Task: estimate the ML model of the study of adsorption in HSE06+D4 (starting from r²SCAN's structures) result for the (10-11) surface of Rh3Mo8 (space group R-3).
Answer: E_ads(F) from HSE06+D4 -1.69 eV

Task: estimate the ML-DFT (r2SCAN) result for orthorhombic TlCo3O6 (space group Cmcm, #63).
Answer: bulk modulus 98 GPa

Q: What does ML-r²SCAN with HSE06's shift give for amorphous Ge–As–Sb–Te (35 at.% Ge, 15 at.% As, 22 at.% Sb and 28 at.% Te) (remark: a learned potential made the glass; this method failed a lab check)?
A: The predicted Tauc band gap is 0.32 eV.

Q: What does ML-DFT (r2SCAN) give for the (100) monoclinic K5H3Br2 surface (space group C2/m, #12)?
A: The E_surf is 0.18 J m⁻².

Q: What does ML-DFT (r2SCAN) give for the (110) surface of Nb3Al6Cu6Pt (space group I4/mmm)?
A: The vacuum work function is 4.57 eV.

Task: estimate the ML-hybrid DFT (HSE06) result for amorphous S–O (29 at.% S and 71 at.% O) (remark: a learned potential made the glass).
Answer: predicted energy gap excluding band tails 5.06 eV

Task: estimate the ML-DFT (r2SCAN) result for trigonal Nb3Mn8Zn (space group P3m1, #156).
Answer: predicted electronic band gap 0.00 eV

Q: What does ML-r²SCAN with HSE06 band edges give for Nb3Ge on Ge(110) (remark: this method failed a lab check)?
A: The E_c − E_F at the interface is 0.52 eV.